crystal; symmetry; case; functional; result
La5Ni11; #160; -; ML-r2SCAN; rigidity modulus 27.0 GPa
CuZn(OH)3Cl; #11; (101) surface plane, from the bulk band edges; ML-r²SCAN+U; ionization energy 6.47 eV